Q: What does ML-r²SCAN+rVV10 give for the carbon–nitrogen anti-site defect pair in C2CuN3 in Cmcm (charge: 0)?
A: The energy to exchange two nearby atoms is 1.8 eV.

Task: estimate the ML-r2SCAN result for the (011) surface of BaMgZn2 in Pnma.
Answer: work function 2.2 eV

Task: estimate the ML-r²SCAN with HSE06 band edges result for InP(110) covered by ScIr (remark: this method failed a lab check).
Answer: electron barrier 0.2 eV

Task: estimate the ML-r²SCAN+rVV10 result for ZrS2 monolayer supported on IrTe2.
Answer: unrelaxed work of separation 0.3 J/m²